Surrogate-model predictions

{"formula": "ZB GaAs", "case": "nearest-neighbor pair of Te at an As site and a Fe_Ga substitution", "xc": "surrogate HSE06", "remark": "shallow levels aren't counted", "+1/0 level, VBM-referenced [eV]": 0.11}
{"formula": "α-Al2O3", "sg": "R-3c", "case": "Li on Al's site next to Y on Al's site", "xc": "estimated HSE06", "remark": "shallow levels aren't counted", "energy of the -1/-2 transition above the valence band top [eV]": 1.76}